Surrogate-model predictions

- film of A15 W(111) on hexagonal Co(10-10): ML-estimated r2SCAN+rVV10 work per unit area to separate the interface into two free surfaces 5.06 J/m^2
- C2/m MnPS3(001) on P-3m1 SnSe2(0001): ML-estimated r2SCAN+rVV10 work per unit area to separate the interface into two free surfaces 0.23 J/m^2
- film of hexagonal Zn(0001) on trigonal Sb2Te(0001): ML-estimated r2SCAN+rVV10 work per unit area to separate the interface into two free surfaces 0.57 J/m^2
- film of P-Ti3AlC(100) on hexagonal Pt2Si3(10-10): ML-estimated r2SCAN+rVV10 work per unit area to separate the interface into two free surfaces 2.86 J/m^2
- Cmcm HfSi2(021) on Cmc21 WP2(010): ML-estimated r2SCAN+rVV10 work per unit area to separate the interface into two free surfaces 1.71 J/m^2
- film of cubic Ir3Ge7(100) on body-centered cubic Nb(110): ML-estimated r2SCAN+rVV10 work per unit area to separate the interface into two free surfaces 3.55 J/m^2
- film of face-centered cubic Al(111) on tetragonal CuBSe2(110): ML-estimated r2SCAN+rVV10 (remark: this method failed a lab check: work of separation) work per unit area to separate the interface into two free surfaces 0.69 J/m^2
- Na(110)/α-cristobalite-structured SiO2(101): ML-estimated r2SCAN+rVV10 (remark: this method failed a lab check: a work of adhesion's change between two substrates) reversible work per unit area to separate the interface into two free surfaces 0.35 J/m^2
- film of orthorhombic LaLuO3(100) on cubic BaO(100): ML-estimated r2SCAN+rVV10 work per unit area to separate the interface into two free surfaces 0.85 J/m^2
- film of body-centered cubic W(110) on cubic PbTe(111): ML-estimated r2SCAN+rVV10 (remark: this method failed a lab check: work of separation) work per unit area to separate the interface into two free surfaces 1.87 J/m^2
- film of monoclinic Ta2Se3(10-1) on cubic MgAg(110): ML-estimated r2SCAN+rVV10 work per unit area to separate the interface into two free surfaces 0.83 J/m^2
- Ir(111)/MgAl2O4(001): ML-estimated r2SCAN+rVV10 (remark: this method failed a lab check: a work of adhesion's change between two substrates) reversible work per unit area to separate the interface into two free surfaces 0.9 J/m^2
- Pm-3m TbHg(110) on Pm-3m Cu3Au(111): ML-estimated r2SCAN+rVV10 work per unit area to separate the interface into two free surfaces 2.53 J/m^2
- film of hexagonal CdSe(11-20) on tetragonal Ba4As2O(001): ML-estimated r2SCAN+rVV10 work per unit area to separate the interface into two free surfaces 0.93 J/m^2
- film of CsCl-type VTc(110) on orthorhombic CaTi2O4(021): ML-estimated r2SCAN+rVV10 work per unit area to separate the interface into two free surfaces 3.65 J/m^2
- film of tetragonal Mo2N(100) on trigonal SnSe2(0001): ML-estimated r2SCAN+rVV10 (remark: this method failed a lab check: work of separation) work per unit area to separate the interface into two free surfaces 1.78 J/m^2
- film of D0a Cu3Al(100) on orthorhombic Ag2SeO4(001): ML-estimated r2SCAN+rVV10 (remark: this method failed a lab check: work of separation) work per unit area to separate the interface into two free surfaces 2 J/m^2
- film of rhombohedral HgIn(01-12) on tetragonal BaO2(001): ML-estimated r2SCAN+rVV10 (remark: this method failed a lab check: work of separation) work per unit area to separate the interface into two free surfaces 0.58 J/m^2
- P6222 NbGe2(10-11) on F-43m BN(100): ML-estimated r2SCAN+rVV10 (remark: this method failed a lab check: work of separation) work per unit area to separate the interface into two free surfaces 2.51 J/m^2
- film of cubic HfB12(100) on orthorhombic Gd3NbO7(010): ML-estimated r2SCAN+rVV10 (remark: this method failed a lab check: work of separation) work per unit area to separate the interface into two free surfaces 1.27 J/m^2
- film of hexagonal Zr5Al3C(0001) on face-centered cubic Al(111): ML-estimated r2SCAN+rVV10 work per unit area to separate the interface into two free surfaces 2.76 J/m^2
- film of monoclinic MoTe2(001) on tetragonal PbTiO3(100): ML-estimated r2SCAN+rVV10 (remark: this method failed a lab check: work of separation) work per unit area to separate the interface into two free surfaces 0.37 J/m^2
- film of tetragonal Ta2Si(101) on rhombohedral CuRhO2(01-12): ML-estimated r2SCAN+rVV10 (remark: this method failed a lab check: work of separation) work per unit area to separate the interface into two free surfaces 3.22 J/m^2
- film of monoclinic Pt3Si(10-1) on cubic ScPt3(110): ML-estimated r2SCAN+rVV10 work per unit area to separate the interface into two free surfaces 3.74 J/m^2
- film of bct In(101) on cubic Ba3SnO(111): ML-estimated r2SCAN+rVV10 work per unit area to separate the interface into two free surfaces 1.39 J/m^2
- film of tetragonal Ca4As2O(101) on NaCl-type LiI(100): ML-estimated r2SCAN+rVV10 work per unit area to separate the interface into two free surfaces 0.71 J/m^2
- film of α-CaF2(110) on monoclinic In6S7(101): ML-estimated r2SCAN+rVV10 work per unit area to separate the interface into two free surfaces 0.43 J/m^2
- film of tetragonal SnO2(100) on orthorhombic AlInN2(100) [wurtzite (11-20)]: ML-estimated r2SCAN+rVV10 work per unit area to separate the interface into two free surfaces 2.49 J/m^2
- film of cubic TbHg(100) on sulvanite-type Cu3TaTe4(100): ML-estimated r2SCAN+rVV10 (remark: this method failed a lab check: work of separation) work per unit area to separate the interface into two free surfaces 1.92 J/m^2
- film of C49 ZrSi2(010) on rhombohedral Sb2Te2Se(0001): ML-estimated r2SCAN+rVV10 (remark: this method failed a lab check: work of separation) work per unit area to separate the interface into two free surfaces 1.6 J/m^2
- film of trigonal Ti2O(01-11) on cubic C(111): ML-estimated r2SCAN+rVV10 (remark: this method failed a lab check: work of separation) work per unit area to separate the interface into two free surfaces 5.34 J/m^2
- film of rhombohedral ZnCO3(10-14) on chalcopyrite CuBS2(110): ML-estimated r2SCAN+rVV10 work per unit area to separate the interface into two free surfaces 0.56 J/m^2